Estimated by a model fitted to DFT

{"compound": "cubic carbon (C)", "space_group": "Fd-3m, no. 227", "system": "nearest-neighbor V_C–Co_i pair", "method": "surrogate HSE06", "remark": "shallow levels aren't counted", "(0/-1) charge transition level above the VBM [eV]": 2.47}
{"compound": "gallium nitride (GaN)", "system": "nearest-neighbor W_Ga–Ga_i pair", "method": "ML-estimated HSE06", "remark": "shallow levels aren't counted", "(+2/+1) charge transition level above the VBM [eV]": 2.13}
{"compound": "2H-molybdenum disulfide", "space_group": "P63/mmc, no. 194", "system": "nearest-neighbor Al_Mo–Zr_Mo pair", "method": "ML-estimated HSE06", "complex binding energy (positive if bound) for Al_Mo^{-1} + Zr_Mo^{-2} + 2 h⁺ ⇌ (Al_Mo-Zr_Mo)^{-1} [eV]": 0.1}
{"compound": "monoclinic IGZO (InGaZnO4)", "space_group": "P2/m, no. 10", "system": "nearest-neighbor Se_O–H_i pair, atomically ordered alloy", "method": "surrogate HSE06", "complex binding energy (positive if bound) for Se_O^{+2} + H_i^{+1} ⇌ (Se_O-H_i)^{+3} [eV]": -0.49}